Rough figures, taken from calculations and perturbed at random

Within approximate r2SCAN, the +2 state of S_O + V_O complex in SnO2 (P42/mnm) (rutile) is found to have a migration barrier (along [0 0 1]) of 2.14 eV.
Cl on the O sublattice as a nearest neighbour of one C atom in place of a host O atom in α-Al2O3 was studied in approximate HSE06, where its binding energy of the neutral pair equals 4.92 eV.
The F_O-F_O complex in sinoite (Si2N2O) was studied in approximate HSE06, where its complex binding energy, F_O(+1) + F_O(+1) → F_O–F_O(+2) equals -0.39 eV.
Within approximate HSE06, yttrium on the zirconium site beside chlorine on the oxygen site in monoclinic ZrO2 (remark: the host may rearrange around Cl_O–Y_Zr(+2)) is found to have a +4/+2 transition level relative to the CBM (downward) of 4.25 eV.